Estimated by a model fitted to DFT

A Nb_Ga substitution beside gallium replacing a nitrogen atom in wurtzite GaN (P63mc) was studied in ML-HSE06 (remark: shallow levels aren't counted), where its 0/-1 level, VBM-referenced equals 3.08 eV.

An interstitial Ni atom adjacent to In on the Y sublattice in cubic Y2O3 (Ia-3) was studied in surrogate HSE06 (remark: shallow levels aren't counted), where its E(+1/0) − E_VBM equals 3.1 eV.

A nearest-neighbor pair of a Cu atom at an interstitial site and a B atom occupying a Hf site in monoclinic HfO2 was studied in ML-estimated HSE06 (remark: shallow levels aren't counted), where its transition level above valence band (0/-1) equals 4.61 eV.

Within estimated HSE06, the Cd_Hf-In_Zr pair in HfZrO4 (Pc) (an ordered alloy) (remark: shallow levels aren't counted) is found to have a transition level above valence band (-1/-3) of 1.35 eV.

Within ML-predicted HSE06, the first-neighbour pair formed by a single N interstitial and Cl at an interstitial site in fluorite CaF2 (remark: shallow levels aren't counted) is found to have a transition level above valence band (+3/+2) of 1.24 eV.

Within ML-predicted HSE06, an extra, interstitial C atom beside S substituting for O in β-Ga2O3 (remark: shallow levels aren't counted) is found to have a +6/+4 thermodynamic level (from VBM) of 0.64 eV.

Within ML-estimated HSE06, the Bi-on-Si substitution as a nearest neighbour of Cl occupying one Si site in diamond cubic Si (Fd-3m) (remark: shallow levels aren't counted) is found to have a +1/0 ionization level above the VBM of 0.73 eV.

Sc on Ge's site next to interstitial F in zinc-blende SiGe (F-43m) (an ordered alloy) was studied in ML-predicted HSE06 (remark: shallow levels aren't counted), where its transition level above valence band (0/-2) equals 0.81 eV.

The Y_Mg substitutional defect immediately neighbouring one Fe atom in place of a host Mg atom in periclase (MgO) was studied in surrogate HSE06 (remark: shallow levels aren't counted), where its E(+3/+2) − E_VBM equals 0.1 eV.

Germanium substituting for zirconium next to substitutional antimony on the zirconium sublattice in monoclinic ZrO2 (P21/c) was studied in ML-estimated HSE06 (remark: shallow levels aren't counted), where its thermodynamic -1/-3 level above the valence band equals 3.94 eV.

The 1NN complex of a single C interstitial with the C-on-O substitution in quartz (SiO2) (P3221) was studied in estimated HSE06 (remark: shallow levels aren't counted), where its ε(-1/-2) above the valence band maximum equals 6.99 eV.

Within estimated HSE06, Zr substituting for Al immediately neighbouring a single Sn atom replacing Al in α-Al2O3 (remark: shallow levels aren't counted) is found to have a ε(-1/-2) referenced to the valence band edge of 7.46 eV.

Ge on the Zn sublattice adjacent to Cu occupying one Zn site in wurtzite ZnO was studied in estimated HSE06 (remark: shallow levels aren't counted), where its (+2/+1) level measured from the valence band maximum equals 1.89 eV.

A lithium atom occupying a scandium site beside gallium replacing a scandium atom in cubic Sc2O3 (Ia-3) was studied in estimated HSE06 (remark: shallow levels aren't counted), where its transition level for +1/0 relative to the VBM equals 0.75 eV.

Within ML-HSE06, substitutional La on the Hf site in the first coordination shell of the Si monovacancy in hafnon, HfSiO4 (remark: shallow levels aren't counted) is found to have an energy of the 0/-1 transition above the valence band top of 1.2 eV.

The B_Si substitutional defect directly beside In substituting for Si in 3C-SiC was studied in surrogate HSE06 (remark: shallow levels aren't counted), where its 0/-1 charge-state transition energy above the VBM equals 0.65 eV.